Machine-learning estimates, not calculations

Task: estimate the ML-estimated HSE06 result for the first-neighbour pair formed by an interstitial Fe atom and P occupying one Si site in silicon.
Answer: binding energy for E_F pinned at the valence band's top -0.47 eV

Q: What does ML-HSE06 give for Mg substituting for Hf immediately neighbouring a single Be interstitial in HfSiO4 [I41/amd]?
A: The reaction energy gain for Mg_Hf(-2) + Be_i(+2) → Mg_Hf–Be_i(0) is 2.75 eV.

Task: estimate the ML-estimated r2SCAN result for migration of interstitial cadmium in Si2N2O [Cmc21] (orthorhombic, charge +1).
Answer: migration barrier 0.58 eV

Q: What does ML-HSE06 give for the Sn-on-Ca substitution immediately neighbouring the O-on-F substitution in cubic CaF2?
A: The binding energy (positive if they attract) (between neutral defects) is 2.25 eV.